{"formula": "orthorhombic Ga₆Al₄Ti₃Mg₂Ba₉", "sg": "Pnma", "xc": "ML-r2SCAN", "free-carrier plasma frequency [eV]": 1.1}
{"formula": "amorphous Si₃₄.₆B₁.₁O₅₁.₅N₁₂.₉", "xc": "ML-r2SCAN", "remark": "a learned potential made the glass", "DC dielectric constant": 4.5}
{"formula": "AuSn/InGaAs₂(001) Schottky junction", "xc": "ML-r2SCAN", "interface energy E_int [J m⁻²]": 0.6}
{"formula": "Ni2TiIn", "sg": "Pmmn", "case": "(021) surface", "xc": "ML-r2SCAN", "E_surf [J m⁻²]": 1.7}